Machine-learning estimates, not calculations

compound; theory; remark; work of interfacial separation [J/m^2]
Rb₂CaH₄(001) grown on HgCdTe₂(100) [zincblende (110)]; estimated r2SCAN+rVV10; -; 0.32
arsenic(0001) grown on hafnium(10-11); estimated r2SCAN+rVV10; -; 2.63
indium nitride (0001)A grown on Ca₂PI(0001); estimated r2SCAN+rVV10; -; 0.56
LaZn₅(10-10) grown on zinc selenide (100); estimated r2SCAN+rVV10; this method failed a lab check: work of separation; 1.62
P2/c InTaO4(010) on P21/c TaON(100); estimated r2SCAN+rVV10; -; 2.04
iron platinum (101) grown on RbNdS₂(10-14); estimated r2SCAN+rVV10; this method failed a lab check: work of separation; 1.05
YPt₂(110) grown on tungsten disulfide (0001); estimated r2SCAN+rVV10; this method failed a lab check: work of separation; 1.34
Fd-3m La2Hf2O7(110) on Fm-3m LaP(100); estimated r2SCAN+rVV10; -; 0.63
lutetium monosulfide (100) grown on magnesium silicon arsenide (001); estimated r2SCAN+rVV10; this method failed a lab check: work of separation; 1.14
HfIr₃(100) grown on strontium titanate (100); estimated r2SCAN+rVV10; this method failed a lab check: work of separation; 3.24
ScRh₃(110) grown on zirconium(0001); estimated r2SCAN+rVV10; -; 5.23
CuAu₃(110) grown on TmIn₃(110); estimated r2SCAN+rVV10; -; 2.8
silver(110) grown on silicon diselenide (010); estimated r2SCAN+rVV10; this method failed a lab check: work of separation; 0.55
Ba₄Sb₂O(101) grown on zinc oxide (10-10); estimated r2SCAN+rVV10; -; 1.34
Pm-3m YAg(100) on Fm-3m Pt(100); estimated r2SCAN+rVV10; -; 5.38
NbRh₃(100) grown on Co₂MnGa(100); estimated r2SCAN+rVV10; -; 5.88
Pm-3m RuAl(111) on I41/amd CaCrO4(101); estimated r2SCAN+rVV10; this method failed a lab check: work of separation; 1.91
P63/mmc Sr(10-11) on P63/mmc TiSe(10-10); estimated r2SCAN+rVV10; -; 1.14
scandium digermanide (010) grown on cesium auride (100); estimated r2SCAN+rVV10; this method failed a lab check: work of separation; 1.14
tungsten carbide (10-10) grown on lithium antimonide (111); estimated r2SCAN+rVV10; this method failed a lab check: work of separation; 1.56
P6/mmm YCu5(10-10) on Cmcm CsCuO(110); estimated r2SCAN+rVV10; this method failed a lab check: work of separation; 0.64
P-6m2 WN(10-10) on Pbam Y4C5(010); estimated r2SCAN+rVV10; -; 2.06
I-42m V3S(100) on Im-3m Ta(100); estimated r2SCAN+rVV10; -; 4.72
I4/mmm NbGa3(101) on P42/mmc PtS(112); estimated r2SCAN+rVV10; this method failed a lab check: work of separation; 2.53
titanium nitride (100) grown on ScAlN₂(110) [wurtzite (10-10)]; estimated r2SCAN+rVV10; this method failed a lab check: work of separation; 1.51
Fm-3m Pb(111) on R-3 CaMgC2O6(10-14); estimated r2SCAN+rVV10; this method failed a lab check: work of separation; 0.32
P42/mnm IrO2(100) on Pmmm KAuO2(011); estimated r2SCAN+rVV10; this method failed a lab check: work of separation; 1.36
Ta₂Se(001) grown on SrMg(100); estimated r2SCAN+rVV10; -; 1.06
R-3m B6O(0001) on P42/m La2Pd2O5(110); estimated r2SCAN+rVV10; -; 2.75
Co₂AlSi₂(01-11) grown on rhodium(100); estimated r2SCAN+rVV10; -; 5.24
TbZn(111) grown on magnesium bromide (0001); estimated r2SCAN+rVV10; this method failed a lab check: work of separation; 0.74
NbRh₃(100) grown on potassium(100); estimated r2SCAN+rVV10; -; 1.37